# Estimates from a network trained on simulations for materials that may not exist (not calculations)

At the ML-r2SCAN level, RuBe3Hg4Nb8As16 in I-4 shows a bulk modulus of 97 GPa. According to ML-r2SCAN+rVV10 with HSE06 band edges, a cubic YMg(100) contact on tetragonal PrOI(001) (remark: this method failed a lab check; 4f levels left out) has an electron barrier of 0.50 eV. According to ML-HSE06, NaK3Mn2Br9 in Cmm2 has an estimated band gap of 0.00 eV. At the ML-r2SCAN+rVV10 with HSE06 band edges level, RuAl(110) on GeO2(100) (rutile type) shows an electron barrier of 0.20 eV.